Estimates for ideal, clean interfaces

Task: estimate the ML-estimated r2SCAN+rVV10 result for CuPN2(101) on Ca4As2O(001).
Answer: separation work 2.24 J m⁻²

Task: estimate the ML-estimated r2SCAN+rVV10 result for P4/mmm CoPt(101) on P4/mbm Hf3Si2(100).
Answer: separation work 3.98 J m⁻²